Neural-network predictions for known or invented materials (not calculations):

ML-r2SCAN gives a neutral C vacancy in RuScC2 (P4/mmm) (C-rich) a defect formation enthalpy ΔH_f of -0.43 eV.

ML-r2SCAN gives a neutral N vacancy in SrBaInN (Cmcm) (N-rich) a defect formation enthalpy ΔH_f of 0.84 eV.

ML-r2SCAN predicts that neutral Vac_{Li} in monoclinic Ag2LiF6 (Pc) (lithium chemical potential at its upper limit) has a defect formation enthalpy ΔH_f of 6.05 eV.

ML-r2SCAN+rVV10 predicts that neutral Vac_{S} in monoclinic UPb2Rb3S6 (C2/m) (sulfur chemical potential at its upper limit) has a defect formation enthalpy ΔH_f of 2.94 eV.

ML-r2SCAN gives neutral Vac_{O} in monoclinic BiYO4 (C2/c) (oxygen chemical potential at its upper limit) a defect formation enthalpy ΔH_f of 1.14 eV.

ML-r2SCAN+rVV10 predicts that neutral Vac_{Tl} in rhombohedral PrTlO2 (R-3m) (thallium chemical potential at its upper limit) has a defect formation enthalpy ΔH_f of 1.65 eV.

ML-r2SCAN+rVV10 gives neutral Vac_{Sb} in tetragonal Rh8Mg4SbS3 (P4mm) (antimony chemical potential at its upper limit) a defect formation enthalpy ΔH_f of 3.28 eV.

ML-r2SCAN predicts that neutral Vac_{Se} in triclinic Fe5Sr10Se17 (P-1) (selenium chemical potential at its upper limit) has a defect formation enthalpy ΔH_f of 2.45 eV.

ML-r2SCAN gives neutral Vac_{O} in triclinic Al5O10As (P1) (oxygen chemical potential at its upper limit) a defect formation enthalpy ΔH_f of 2.43 eV.

ML-r2SCAN+rVV10 predicts that neutral Vac_{Tl} in rhombohedral Sc4TlK3Te8 (R-3m) (thallium chemical potential at its upper limit) has a defect formation enthalpy ΔH_f of 0.66 eV.

ML-r2SCAN predicts that neutral Vac_{Mg} in tetragonal MgLi2SiC2 (I-42d) (magnesium chemical potential at its upper limit) has a defect formation enthalpy ΔH_f of 3.01 eV.

ML-r2SCAN predicts that neutral Vac_{Fe} in hexagonal FeMg14Sb (P-6m2) (iron chemical potential at its upper limit) has a defect formation enthalpy ΔH_f of 0.22 eV.

ML-r2SCAN predicts that a neutral O vacancy in TiSn3S2O6 (P2) (O-rich) has a defect formation enthalpy ΔH_f of 3.65 eV.

ML-r2SCAN gives neutral Vac_{O} in tetragonal Sr2SeO5 (I4mm) (oxygen chemical potential at its upper limit) a defect formation enthalpy ΔH_f of 0.90 eV.

ML-r2SCAN predicts that neutral Vac_{O} in triclinic Al3InO6 (P-1) (oxygen chemical potential at its upper limit) has a defect formation enthalpy ΔH_f of 5.02 eV.

ML-r2SCAN+rVV10 gives a neutral S vacancy in LaTe2S (I41/amd) (S-rich) a defect formation enthalpy ΔH_f of 2.64 eV.

ML-r2SCAN+U gives a neutral O vacancy in LiMg2Al2VO8 (Imm2) (O-rich) a defect formation enthalpy ΔH_f of 3.82 eV.

ML-r2SCAN+rVV10 gives neutral Vac_{Se} in trigonal CuAsSe2 (P3m1) (selenium chemical potential at its upper limit) a defect formation enthalpy ΔH_f of 1.43 eV.

ML-r2SCANh predicts that a neutral N vacancy in C5H8AgBrN2 (C2/m) (N-rich) has a defect formation enthalpy ΔH_f of 2.58 eV.

ML-r2SCAN predicts that neutral Vac_{Ni} in tetragonal trinickel silicide (Ni3Si) (I-4) (nickel chemical potential at its upper limit) has a defect formation enthalpy ΔH_f of 1.00 eV.

ML-r2SCAN predicts that neutral Vac_{O} in cubic germanium oxide (GeO2) (Fm-3m) (oxygen chemical potential at its upper limit) has a defect formation enthalpy ΔH_f of 4.23 eV.

ML-r2SCAN+U gives neutral Vac_{As} in monoclinic Fe2As4Se13 (P2_1/c) (arsenic chemical potential at its upper limit) a defect formation enthalpy ΔH_f of 1.34 eV.

ML-r2SCAN predicts that neutral Vac_{Ca} in monoclinic GaCa2GeAs (P2_1/m) (calcium chemical potential at its upper limit) has a defect formation enthalpy ΔH_f of 3.32 eV.

ML-r2SCAN+rVV10 gives neutral Vac_{Zn} in orthorhombic InZnLaTe3 (Cmcm) (zinc chemical potential at its upper limit) a defect formation enthalpy ΔH_f of 1.31 eV.

ML-r2SCAN gives neutral Vac_{Ni} in nickelphosphide (trinickel phosphide) (nickel chemical potential at its upper limit) a defect formation enthalpy ΔH_f of 0.64 eV.

ML-r2SCAN gives neutral Vac_{Ag} in tetragonal InAg2Tb2 (P4/mbm) (silver chemical potential at its upper limit) a defect formation enthalpy ΔH_f of 0.97 eV.

ML-r2SCAN predicts that neutral Vac_{N} in monoclinic S4Ta2N5 (C2/m) (nitrogen chemical potential at its upper limit) has a defect formation enthalpy ΔH_f of 0.91 eV.

ML-r2SCAN gives neutral Vac_{Cd} in orthorhombic Ga9Cd2Ca3 (Immm) (cadmium chemical potential at its upper limit) a defect formation enthalpy ΔH_f of 0.55 eV.

ML-r2SCAN predicts that neutral Vac_{S} in monoclinic Y6C2TeS3 (C2/m) (sulfur chemical potential at its upper limit) has a defect formation enthalpy ΔH_f of 4.98 eV.

ML-r2SCAN gives a neutral N vacancy in MgNbN2 (I41/amd) (N-rich) a defect formation enthalpy ΔH_f of 2.80 eV.

ML-r2SCAN predicts that a neutral Sn vacancy in YSn3 (Pm-3m) (Sn-rich) has a defect formation enthalpy ΔH_f of -0.07 eV.

ML-r2SCAN predicts that neutral Vac_{Al} in orthorhombic AlInN2 (Pmc2_1) (aluminum chemical potential at its upper limit) has a defect formation enthalpy ΔH_f of 9.32 eV.